Compound	Space group	Case	Method	Remark	Result
Cu4ZnO3	P2/m	-	ML-r²SCAN	-	bulk modulus 110 GPa
rhombohedral Au₄BaCa₂Mg	No. 166	(0001)-oriented surface	an ML model of the study of adsorption in HSE06 (starting from r²SCAN's structures)	-	adsorption energy of H by HSE06 -0.30 eV
vanadium tetraphosphide/3C-SiC(100) Schottky junction	-	-	ML-r²SCAN	-	interface energy 1.73 J/m²
Rb4NaLiH12Rh2	P63	-	ML-r²SCAN	-	mean electron mass 1.09 electron masses
orthorhombic Sc₂Se₂Te	No. 70	-	ML-HSE06+D3	-	predicted band gap 0.84 eV
amorphous Si52Zr24In24 oxide	-	-	ML-r²SCAN+rVV10	a learned potential made the glass	formation energy -2.85 eV/atom
rhombohedral AlCrIn₂O₆	No. 146	-	ML-r²SCAN	-	mean electron mass 0.36 electron masses
orthorhombic La₂RaS₄	No. 62	-	ML-r²SCAN	-	bulk modulus 54 GPa
tetragonal Gd₈Zn	No. 139	-	ML-r²SCAN	-	predicted band gap 0.00 eV
orthorhombic HfO₄Sn	No. 31	-	ML-r²SCAN	-	mean lattice thermal conductivity with one isotope of each element at 300 K by the Boltzmann equation in r2SCAN 24.5 W/(m K)
monoclinic MoNaNiO₆Y	No. 7	-	ML-r²SCAN	-	bulk modulus 151 GPa
non-crystalline Hf₁₅.₁Y₁₀.₅Si₉.₅O₆₄.₉	-	-	ML-r²SCAN+rVV10	a learned potential made the glass	formation energy -3.57 eV/atom
monoclinic AuBiGa₄	No. 12	-	ML-r²SCAN	-	energy of formation 0.01 eV per atom
Zr3Ge2As	I-4m2	-	ML-r²SCAN	-	plasma frequency 3.36 eV
rhombohedral FeHg₄Se₅	No. 160	-	ML-HSE06	-	predicted band gap 0.10 eV
monoclinic Fe₄O₉Sr₃	No. 6	(101)-oriented surface	ML-r²SCAN	-	surface energy 1.01 J/m²